Estimates, from a fitted model

# ML-estimated formation enthalpy [eV atom⁻¹]; ML-estimated modulus of compression [GPa]; ML-estimated volume per atom [Å³]
TeCu2Co2S8: -0.35 66 17.7
Se$_{9}$TiV$_{2}$W: -0.70 36.5 22
Ag$_{3}$BiF$_{4}$S: -1.3 43.6 16.5
CaZn: -0.24 34.1 26
AsO: -1.0 15.5 17.4
Cu$_{2}$O$_{4}$Si: -1.8 96 10.6
tetragonal BrSb (P4$_{2}$/ncm): -0.40 16.7 33
BaP: -1.2 37.3 33
O$_{5}$Ta$_{3}$: -2.7 215 12.0
Cl$_{4}$CsSc: -2.4 17.2 30
CuMoO$_{10}$Sm$_{4}$: -3.1 133 13.5
tetragonal Eu$_{3}$Rh$_{2}$ (P4$_{2}$/mnm): -0.46 46.2 27
ErK$_{3}$Sb$_{2}$: -0.71 20.3 37
O$_{5}$SeZn$_{2}$: -1.4 67 12.9
SiZn$_{2}$: -0.06 77 17.4
Cr$_{2}$P$_{3}$Sr$_{2}$: -0.9 62 21
F$_{3}$IPb$_{2}$: -1.9 36.7 21
BrLaTe: -2.0 44.3 32
KIn4: -0.20 29.6 30
RbReS$_{4}$: -0.68 14.9 27
Cs2LiGaCl6: -2.0 18.5 28
Mg3Ir2: -0.33 114 17.4
Eu$_{2}$S$_{3}$: -2.2 81 22
La$_{2}$O$_{9}$Sc$_{4}$: -3.9 164 13.0
Ir$_{0.88}$Cr$_{0.12}$O$_{2}$: -1.0 293 10.6
Cr23Pd6: 0.04 172 13.1
HgN$_{6}$: 0.75 19.5 15.1
Lu$_{6}$O$_{12}$Te: -3.4 173 12.8
BrCl$_{2}$Cs: -1.3 9.0 35
InClO: -1.7 37.2 19.0
Co$_{2}$S$_{3}$: -0.53 104 14.8
Ge$_{3}$Ni$_{2}$: -0.25 135 14.4